* orthorhombic sodium nickel fluoride (NaNiF3) (P212121, No. 19): ML-r2SCAN+U maximum spin moment within an atomic sphere 1.73 μB
* triclinic AuRu(SeO4)2 (P-1, No. 2): ML-r2SCAN maximum spin moment within an atomic sphere 0.67 μB
* SrFeSbF (P4/nmm): ML-r2SCAN maximum spin moment within an atomic sphere 3.20 μB
* rhombohedral Sc4Ir2PtSn intermetallic (R-3m, No. 166): ML-r2SCAN maximum spin moment within an atomic sphere 0.31 μB
* C3H7MnN2O2S (P-1): ML-r2SCAN+rVV10 maximum spin moment within an atomic sphere 4.01 μB
* monoclinic MgCrP2O7 (P21/c, No. 14): ML-r2SCAN+U maximum spin moment within an atomic sphere 3.18 μB
* tetragonal scandium vanadium oxide (Sc2V2O7) (I41/a, No. 88): ML-r2SCAN+U maximum spin moment within an atomic sphere 0.75 μB
* tetragonal Li2CaCuAg2 intermetallic (I4/mmm, No. 139): ML-r2SCAN maximum spin moment within an atomic sphere 0.24 μB
* KCuAl(PO4)2 (P21/c): ML-r2SCAN+U maximum spin moment within an atomic sphere 0.74 μB
* orthorhombic CoAs3O9 (Pccn, No. 56): ML-r2SCAN+U maximum spin moment within an atomic sphere 2.79 μB
* cubic manganese aluminum chromium selenide (MnAlCr4Se8) (F-43m, No. 216): ML-r2SCAN maximum spin moment within an atomic sphere 3.86 μB
* tetragonal CuMn2Al5 intermetallic (I4/mmm, No. 139): ML-r2SCAN maximum spin moment within an atomic sphere 2.98 μB
* La2MnSn2 (C2/m): ML-r2SCAN maximum spin moment within an atomic sphere 4.05 μB
* cubic francium sodium plutonium iodide (Fr2NaPuI6) (Fm-3m, No. 225): ML-r2SCAN+U+rVV10 maximum spin moment within an atomic sphere 4.77 μB
* tetragonal vanadium nickel boride (VNiB6) (P4/mmm, No. 123): ML-r2SCAN maximum spin moment within an atomic sphere 0.73 μB
* monoclinic CaLaAgFeS6 (Pc, No. 7): ML-r2SCAN+U maximum spin moment within an atomic sphere 3.07 μB